{"formula": "triclinic ordered In0.5Ga0.5AgHgF6", "sg": "P-1", "xc": "ML-r2SCAN", "energy of formation [eV per atom]": -2.02}
{"formula": "2L-KF(H2O)2", "xc": "ML-r2SCAN+rVV10", "remark": "this method failed a lab check", "work of separation [J/m²]": 0.563}
{"formula": "cubic ZrRh3(100) on a cubic CeO2(111) substrate", "xc": "ML-r2SCAN+rVV10", "remark": "this method failed a lab check", "work of separation [J/m²]": 2.43}
{"formula": "B6As", "sg": "R-3m", "case": "Si on As's site", "xc": "ML-HSE06", "remark": "further charges may be stable", "transition level above valence band (0/-1) [eV]": 0.60}
{"formula": "hexagonal CaNbO3 (calcium niobium oxide)", "sg": "P63/mmc", "xc": "ML-r2SCAN", "shear modulus [GPa]": 55}
{"formula": "monolayer WSe2/IrO2(110) interface", "xc": "ML-r2SCAN+rVV10 with HSE06 band edges", "remark": "this method failed a lab check", "electron barrier [eV]": 1.75}
{"formula": "BaGe0.5Hf0.5O3/SrSn0.5Zr0.5O3 heterojunction, (001) orientation, at the in-plane lattice constant of LaSc0.5Lu0.5O3", "xc": "an ML model of a dielectric-dependent hybrid with spin–orbit coupling", "remark": "this method failed a lab check", "electron barrier from the first layer into the second [eV]": 0.26}
{"formula": "orthorhombic Be1 N2 Si1", "sg": "Pna21", "case": "S(N)", "xc": "ML-r2SCAN with HSE06 band edges", "remark": "further charges may be stable", "transition level above valence band (+1/0) [eV]": 5.49}
{"formula": "ZrGaGe", "sg": "Cmcm", "xc": "ML-r2SCAN", "plasma energy in r2SCAN [eV]": 4.94}
{"formula": "Hf3AlN", "sg": "Cmcm", "case": "(130) surface", "xc": "ML-PBEsol", "work function [eV]": 3.99}
{"formula": "a-HfO2–Zn interface", "xc": "ML-r2SCAN", "remark": "a learned potential made the glass; this method failed a lab check", "effective work function [eV]": 3.85}
{"formula": "amorphous Si46Lu34Al16P4 oxide", "xc": "ML-r2SCAN with HSE06's shift", "remark": "a learned potential made the glass; this method failed a lab check", "predicted Tauc gap [eV]": 6.29}
{"formula": "Li4NiSeO6", "sg": "R-3", "xc": "ML-HSE06, on the structure from r2SCAN+U", "electronic permittivity": 3.32}
{"formula": "melt-quenched amorphous Sn-Ga-In-Zr-O (cation ratio Sn:Ga:In:Zr = 36:30:26:8)", "xc": "ML-r2SCAN+rVV10", "remark": "a learned potential made the glass", "formation energy [eV/atom]": -1.99}
{"formula": "tetragonal Bi1 Ca4 O1 Sb1", "sg": "I4mm", "xc": "ML-r2SCAN+rVV10", "hole mass [m_e]": 0.38}
{"formula": "tetragonal B2 Co1", "sg": "I4/mmm", "case": "(1 0 5) surface", "xc": "ML-r2SCAN", "work function [eV]": 5.00}
{"formula": "Cd(0001) on Ca-ended CaZrO3(010) (orthorhombic perovskite structure)", "xc": "ML-r2SCAN+rVV10", "remark": "this method failed a lab check", "work of separation [J/m²]": 0.68}
{"formula": "NiCoMnMo4B7N7CrH7Cl6", "sg": "P-3", "xc": "ML-r2SCAN+rVV10", "shear modulus [GPa]": 35.0}
{"formula": "amorphous copper-bismuth (76 at.% Cu and 24 at.% Bi)", "xc": "ML-r2SCAN", "remark": "a learned potential made the glass", "density [g/cm³]": 9.34}
{"formula": "trigonal As2 Bi3 Cu2 Ga4 P1 Sr3", "sg": "P3m1", "case": "(0001) surface", "xc": "ML-r2SCAN+rVV10", "work function [eV]": 4.62}
{"formula": "L12 VRh3(110) on a cubic Mg3NF3(100) substrate", "xc": "ML-r2SCAN+rVV10", "remark": "this method failed a lab check", "work of separation [J/m²]": 1.68}
{"formula": "Sb4Se3S3", "sg": "Pmc21", "case": "Si on Sb's site, in the growth that favours it most", "xc": "ML-r2SCAN+rVV10 with HSE06 band edges", "remark": "further charges may be stable", "formation energy with Fermi level in mid gap [eV]": 1.12}
{"formula": "HgGa4P4Se", "sg": "R3m", "case": "O on P's site, in the growth that favours it most", "xc": "ML-r2SCAN with HSE06 band edges", "remark": "further charges may be stable", "formation energy with Fermi level in mid gap [eV]": 2.42}
{"formula": "rhombohedral Sc3IrO6 (scandium iridium oxide)", "sg": "R-3", "case": "H(i)", "xc": "an ML model of the study of a defect (r2SCAN, against HSE06's band edges)", "remark": "further charges may be stable", "defect's formation energy in mid-gap, under the growth that favours it [eV]": 2.03}
{"formula": "monoclinic BaGa2Sn3O7 (barium gallium tin oxide)", "sg": "Cm", "xc": "ML-r2SCAN+rVV10", "shear modulus [GPa]": 25.4}
{"formula": "monoclinic As2 Ba1 Ni1 O7", "sg": "P21/c", "case": "(0 0 1) surface", "xc": "ML-r2SCAN", "surface energy [J/m²]": 0.60}
{"formula": "melt-quenched amorphous (Al0.66B0.34)2O3", "xc": "ML-r2SCAN+rVV10", "remark": "a learned potential made the glass", "Young's modulus [GPa]": 119}
{"formula": "GaSb/Cd0.9375Zn0.0625Se heterojunction, (110) orientation, at the in-plane lattice constant of Al0.25Ga0.75Sb", "xc": "ML-HSE06 with spin–orbit coupling", "remark": "this method failed a lab check", "electron barrier from the first layer into the second [eV]": -0.67}
{"formula": "trigonal Ca8Ti9Ga13Ge20 (calcium titanium gallium germanide)", "sg": "P321", "xc": "ML-r2SCAN", "remark": "without LO-TO splitting", "top optical phonon [cm⁻¹]": 300}
{"formula": "LuSi/InP(001) Schottky contact", "xc": "ML-r2SCAN with HSE06 band edges", "remark": "this method failed a lab check", "electron barrier [eV]": 0.17}
{"formula": "tetragonal Ge2 O8 Sc1 Ta1", "sg": "I-4m2", "xc": "ML-r2SCAN", "static permittivity": 16.6}
{"formula": "rhombohedral I1 O2 Zn1", "sg": "R-3m", "xc": "ML-r2SCAN+U", "plasma frequency [eV]": 4.11}